# Output of a DFT surrogate (not simulated directly)

We ran ML-r²SCAN on the (3-11) surface of LiZn3GaS5 (space group P1) and found that its γ$_{surf}$ is 0.53 J m-2. We ran ML-r²SCAN on the (20-21) surface of YSc6Ga4 (space group P-6m2) and found that its γ$_{surf}$ is 1.34 J m-2. We ran ML-r²SCAN on the (001) surface of Hf3Mo2N3 (space group I4/mmm) and found that its γ$_{surf}$ is 1.60 J m-2. We ran ML-GGA-PBEsol on the (510) facet of monoclinic Sc$_{6}$CuAl$_{3}$ (space group C2/m) and found that its γ$_{surf}$ is 1.43 J m-2. We ran ML-r²SCAN on the (0001) surface of B2AgS (space group R3m) and found that its γ$_{surf}$ is 0.58 J m-2. When the (0001) facet of hexagonal MgMn$_{2}$N$_{4}$ (space group P6$_{3}$/mmc) is calculated with ML-r²SCAN, the γ$_{surf}$ is 1.13 J m-2. When the (100) facet of monoclinic Ba$_{2}$NiAlN$_{3}$ (space group C2/m) is calculated with ML-r²SCAN, the γ$_{surf}$ is 0.55 J m-2. We ran ML-r2SCAN+rVV10 on the (1-10) facet of triclinic CsSb$_{2}$Br$_{7}$ (space group P-1) and found that its γ$_{surf}$ is 0.16 J m-2. We ran ML-r²SCAN on the (11-26) facet of rhombohedral AcThB$_{4}$C$_{2}$ (space group R-3m) and found that its γ$_{surf}$ is 1.45 J m-2. We ran ML-r²SCAN on the (111) surface of Ca4Sb3O (space group P4/nmm) and found that its γ$_{surf}$ is 0.53 J m-2. We ran ML-r²SCAN on the (21-31) facet of hexagonal Tl$_{3}$Ga$_{9}$O$_{2}$S$_{13}$ (space group P-6) and found that its γ$_{surf}$ is 0.44 J m-2. We ran ML-r²SCAN on the (010) surface of TaSb3O7 (space group P-1) and found that its γ$_{surf}$ is 0.30 J m-2.